Approximate values from a learned model for materials that may not exist (not first-principles results).

Crystal, Symmetry, System, Theory, Remark, Result
Sc₅InSi₂, "I4/mcm, #140", -, ML-DFT (r2SCAN), -, Drude plasma frequency 1.79 eV
Si0.78125Ge0.21875/Si0.5625Ge0.4375 on Ge(001), -, -, ML-HSE06 + spin-orbit coupling, this method failed a lab check, band offset VBM(Si₀.₇₈₁₂₅Ge₀.₂₁₈₇₅) − VBM(Si₀.₅₆₂₅Ge₀.₄₃₇₅) -0.10 eV
Pa₂NiN₂, "I4/mmm, #139", -, ML-DFT (r2SCAN), -, bulk modulus 203 GPa
melt-quenched amorphous Si₀.₆₈Sc₀.₂₄La₀.₀₈OxNy (N/(N+O) = 0.18), -, -, an ML model of a learned potential, -, dens. 3.11 g/cm3
Immm CsS(101) on Pm-3m SrTiO3(100), -, -, ML-r2SCAN+rVV10, this method failed a lab check, work of separation per unit area 0.54 J/m2
junction between Al₀.₄₃₇₅Ga₀.₅₆₂₅As₀.₄₃₇₅P₀.₅₆₂₅ and Al₀.₂₅In₀.₇₅P (substrate: GaAs(001)), -, -, ML-HSE06 + spin-orbit coupling, this method failed a lab check, band offset VBM(Al₀.₄₃₇₅Ga₀.₅₆₂₅As₀.₄₃₇₅P₀.₅₆₂₅) − VBM(In₀.₇₅Al₀.₂₅P) 0.11 eV
melt-quenched amorphous Ta₀.₆₂Al₀.₃₅Ti₀.₀₃O₂.₁₃₅, -, -, ML-DFT (r2SCAN), a learned potential made the glass, dielectric constant κ (static) 13.8
GdSiPN₄, "I-4, #82", "O_Si center, under the most favorable growth conditions for the defect", ML-r2SCAN with HSE06 band edges, further charges may be stable, midgap formation energy 6.85 eV
Ni2Ge on 4H-SiC(000-1), -, -, ML-DFT (r2SCAN), -, interfacial energy γ 1.42 J/m2
Ge₃SiH₄, "P3m1, #156", -, ML-r2SCAN+rVV10, -, bulk modulus 23.2 GPa
Cd₃Si₂GeSb₃P₃, "Cc, #9", Vac_Sb center, ML-r2SCAN with HSE06 band edges, further charges may be stable, (-1/0) acceptor level above the valence band 0.29 eV
interface between AgSb and amorphous SiO₂, -, -, ML-DFT (r2SCAN), a learned potential made the glass; this method failed a lab check, effective workfunction Φ_eff 4.21 eV